Calculated results with some random noise added

corundum (Al2O3), C_O-Ca_Al complex / approximate HSE06 (remark: the host may rearrange around C_O–Ca_Al(+2)) / +2/+1 level relative to the VBM 2.12 eV
hexagonal La2O3 (space group P-3m1), H_i-O_i complex / approximate HSE06 (remark: the host may rearrange around H_i–O_i(-3); H_i–O_i(-3) may not be converged) / -1/-3 level, VBM-referenced 3.48 eV
monoclinic HfO2, 1NN complex of the O monovacancy with a vacancy on the O sublattice / approximate HSE06 / -2/-3 thermodynamic level (from VBM) 5.36 eV
c-Si, nearest-neighbour pair of one P atom in place of a host Si atom and P on the Si sublattice / approximate HSE06 / +1/0 thermodynamic level (from VBM) 0.43 eV